Recall that the ML-estimated elastic constant c44 of RhSF is 150 GPa.